Estimates for ideal, clean interfaces

{"compound": "P4/nmm ZrSiS(001) on R3m GeTe(11-20)", "method": "estimated r2SCAN+rVV10", "remark": "this method failed a lab check: work of separation", "work of separation [J m⁻²]": 0.39}
{"compound": "P6_3/mmc Ti2AlN(0001) on top of I4/mcm Ta2B(101)", "method": "estimated r2SCAN+rVV10", "work of separation [J m⁻²]": 4.64}
{"compound": "I4/mmm Pt2Si(112) on top of Pca2_1 Bi2MoO6(100)", "method": "estimated r2SCAN+rVV10", "remark": "this method failed a lab check: work of separation", "work of separation [J m⁻²]": 0.96}
{"compound": "I4/mcm Zr2Ni(101) on Fm-3m Ar(111)", "method": "estimated r2SCAN+rVV10", "remark": "this method failed a lab check: work of separation", "work of separation [J m⁻²]": 0.16}
{"compound": "Fm-3m Rb2S(110) on top of R-3m Bi2GeTe4(0001)", "method": "estimated r2SCAN+rVV10", "work of separation [J m⁻²]": 0.33}
{"compound": "P6_3/mmc Zr2InN(0001) on top of R32 Ni3S2(10-11)", "method": "estimated r2SCAN+rVV10", "work of separation [J m⁻²]": 3.87}
{"compound": "Cmcm ZrSi(001) on top of Im-3m V(100)", "method": "estimated r2SCAN+rVV10", "work of separation [J m⁻²]": 3.51}
{"compound": "Pm-3m Ni3Ge(110) on top of P4_2/nmc ZrO2(001)", "method": "estimated r2SCAN+rVV10", "remark": "this method failed a lab check: work of separation", "work of separation [J m⁻²]": 1.85}
{"compound": "P4_132 Mo3Al2C(100) on top of P-4m2 HgCdTe2(001) [zincblende (100)]", "method": "estimated r2SCAN+rVV10", "remark": "this method failed a lab check: work of separation", "work of separation [J m⁻²]": 1.75}
{"compound": "P6/mmm NbB2(0001) on top of P2_1/c Co2Al9(101)", "method": "estimated r2SCAN+rVV10", "work of separation [J m⁻²]": 4.49}
{"compound": "Cmcm BaPd(010) on I4/mcm W2B(101)", "method": "estimated r2SCAN+rVV10", "work of separation [J m⁻²]": 1.86}
{"compound": "Fm-3m Ag(111) on I4/mmm TiGa3(112)", "method": "estimated r2SCAN+rVV10", "work of separation [J m⁻²]": 1.99}
{"compound": "F-43m CuCl(110) on top of I-4 Cu2ZnSnS4(100)", "method": "estimated r2SCAN+rVV10", "work of separation [J m⁻²]": 0.68}
{"compound": "Pnma SrNbO3(010) on top of C2/m Al2O3(100)", "method": "estimated r2SCAN+rVV10", "remark": "this method failed a lab check: work of separation", "work of separation [J m⁻²]": 1.83}
{"compound": "Im-3m Mo(100) on I4/mcm Pt3Ge(211)", "method": "estimated r2SCAN+rVV10", "work of separation [J m⁻²]": 4.67}
{"compound": "R-3m PtCoO2(0001) on P-3m1 AgScSe2(10-10)", "method": "estimated r2SCAN+rVV10", "remark": "this method failed a lab check: work of separation", "work of separation [J m⁻²]": 3.11}
{"compound": "CoAl(110) on MoN(0001) (δ-MoN structure)", "method": "estimated r2SCAN+rVV10", "remark": "this method has passed no lab check, and failed one on pairs that react", "work of separation [J m⁻²]": 3.46}
{"compound": "Pm-3m YMg(111) on top of P6_3/mmc K3P(0001)", "method": "estimated r2SCAN+rVV10", "remark": "this method failed a lab check: work of separation", "work of separation [J m⁻²]": 1.24}
{"compound": "I4/mmm La2BiO2(103) on top of Fm-3m NbN(100)", "method": "estimated r2SCAN+rVV10", "work of separation [J m⁻²]": 1.42}
{"compound": "Pm-3m HoRh(111) on top of R-3m Sr2NI(0001)", "method": "estimated r2SCAN+rVV10", "remark": "this method failed a lab check: work of separation", "work of separation [J m⁻²]": 0.75}
{"compound": "I-42d AgGaSe2(101) on top of Fm-3m SrSe(100)", "method": "estimated r2SCAN+rVV10", "work of separation [J m⁻²]": 0.42}
{"compound": "C2/m TiO(20-1) on top of Pm-3m Sc3InN(100)", "method": "estimated r2SCAN+rVV10", "work of separation [J m⁻²]": 1.82}
{"compound": "P6_3/mmc Os(10-10) on top of Fm-3m K2S(111)", "method": "estimated r2SCAN+rVV10", "remark": "this method failed a lab check: work of separation", "work of separation [J m⁻²]": 0.94}
{"compound": "Fm-3m Au(110) on top of Ibam Ba2ZnSb2(110)", "method": "estimated r2SCAN+rVV10", "remark": "this method failed a lab check: work of separation", "work of separation [J m⁻²]": 1.52}